compound; space group; functional; enthalpy of formation [eV per atom]
YCo9Si4; #140; ML-r²SCAN; -0.41
MgSn2Mo2O12; #1; ML-r²SCAN+U; -1.89